Bi₂S₃(100)/Cu₂GeS₃(010) interface / ML-r2SCAN+rVV10 (remark: this method failed a lab check) / W_sep 0.4 J m-2
Lu₂Si₂O₇(010)/SnSe(100) (Pnma) interface / ML-r2SCAN+rVV10 (remark: this method failed a lab check) / W_sep 0.8 J m-2
TaC(100)/Th(100) interface / ML-r2SCAN+rVV10 (remark: this method failed a lab check) / W_sep 2.6 J m-2
KLaO₂(0001)/LaGa₂(0001) interface / ML-r2SCAN+rVV10 (remark: this method failed a lab check) / W_sep 0.6 J m-2
In(101)/BAs(110) interface / ML-r2SCAN+rVV10 (remark: this method failed a lab check) / W_sep 1.1 J m-2
F-43m AgI(110) on I41md NbAs(001), fit 3 / ML-r2SCAN+rVV10 (remark: this method failed a lab check) / W_sep 2.1 J m-2
Fm-3m LiF(100) on P4/mmm TiAlN2(001) [rock salt (100)] / ML-r2SCAN+rVV10 (remark: this method failed a lab check) / W_sep 1.1 J m-2
Fm-3m TiN(100) on Pmc21 ScAlN2(110) [wurtzite (10-10)] / ML-r2SCAN+rVV10 (remark: this method failed a lab check) / W_sep 1.5 J m-2
Pm-3m SrTiO3(110) on Fd-3m CoAl2O4(110), fit 2 / ML-r2SCAN+rVV10 (remark: this method failed a lab check) / W_sep 2.9 J m-2
V₂AlC(0001)/RbErS₂(0001) interface / ML-r2SCAN+rVV10 (remark: this method failed a lab check) / W_sep 0.3 J m-2
Ta(110)/ScNi₂(110) interface / ML-r2SCAN+rVV10 (remark: this method failed a lab check) / W_sep 4.6 J m-2
Fm-3m Au(111) on Pm-3m FeNi3(111) / ML-r2SCAN+rVV10 (remark: this method failed a lab check) / W_sep 3.2 J m-2